Properties predicted by machine learning for materials that may not exist (not simulated directly)

Task: estimate the ML-DFT (r2SCAN) result for Pr(SeH)3 [P63/m].
Answer: electronic permittivity 5.29

Task: estimate the ML-DFT (r2SCAN) result for BaSr2Mg(113) [P4mm].
Answer: work function 2.59 eV

Q: What does ML-r²SCAN+rVV10 give for Re(0001)/monolayer α-In2Se3 (octahedral In down)?
A: The unrelaxed work of separation is 2.92 J/m².

Q: What does an ML model of a dielectric-dependent hybrid with spin–orbit coupling give for CaGe0.5Sn0.5O3/CaTiO3 grown on LSAT(001) (remark: this method failed a lab check)?
A: The electron barrier from the first layer into the second is -0.32 eV.

Q: What does ML-r²SCAN+rVV10 give for Mg2In4SeS7 [Cm]?
A: The bulk modulus is 69 GPa.

Task: estimate the ML-r²SCAN+rVV10 result for monoclinic Y2MoO6(010) covered by cubic ZnS(110) (remark: this method failed a lab check).
Answer: work of separation 0.84 J/m²

Task: estimate the ML-DFT (r2SCAN) result for the (0001) surface plane of silver indium oxide (AgInO2) [R-3m].
Answer: surface energy 1.17 J/m2

Q: What does ML-r²SCAN+rVV10 with HSE06 band edges give for C2/m As2Te3(100) on R-3m KSmS2(10-14) (remark: 4f levels left out)?
A: The valence offset (film less substrate) is 0.71 eV.

Q: What does ML-HSE06 with spin–orbit coupling give for Ga0.5In0.5As/Hg0.1875Zn0.5625Cd0.25S0.4375Se0.4375Te0.125 grown on GaAs(110) (remark: this method failed a lab check)?
A: The electron barrier from the first layer into the second is -0.08 eV.

Q: What does ML-DFT (r2SCAN) give for Y6Co2Bi(001) [Immm]?
A: The work function is 3.10 eV.

Task: estimate the ML-DFT (r2SCAN) result for GdInTe3 [Cc].
Answer: estimated band gap 1.17 eV

Q: What does ML-r²SCAN+rVV10 give for NaMg2GaS4 [I-42m]?
A: The formation energy is -1.38 eV/atom.

Task: estimate the ML-r²SCAN+rVV10 result for amorphous SiSrON (23.6 at.% Si, 18.5 at.% Sr, 42.3 at.% O and 15.6 at.% N) (remark: a learned potential made the glass).
Answer: Young's modulus 80 GPa

Task: estimate the ML-r²SCAN+rVV10 result for MgNb2Cr4Fe2O15 [Pnma].
Answer: estimated band gap 0.86 eV

Q: What does ML-r²SCAN+rVV10 give for La(001) on NaCl(001) (rock salt structure) (remark: this method failed a lab check)?
A: The work of separation is 0.40 J/m².

Q: What does ML-DFT (r2SCAN) give for the Ta(Rh) alloy at 550 K?
A: The free energy of segregation to grain boundaries is -0.61 eV.